Predictions of a model fitted to DFT for real and hypothetical materials (not calculations):

1L MoSe2 in contact with Td-MoTe2 / ML-r2SCAN+rVV10 with HSE06 band edges (remark: this method failed a lab check) / Schottky barrier height for electrons 0.9 eV
1L arsenene in contact with Ca2N / ML-r2SCAN+rVV10 with HSE06 band edges (remark: this method failed a lab check) / Schottky barrier height for electrons 0.6 eV
1L GeSe in contact with graphite / ML-r2SCAN+rVV10 with HSE06 band edges (remark: this method failed a lab check) / Schottky barrier height for electrons 1.4 eV
monolayer MoTe2 on PtTe2 / ML-r2SCAN+rVV10 with HSE06 band edges (remark: this method failed a lab check) / Schottky barrier height for electrons 0.6 eV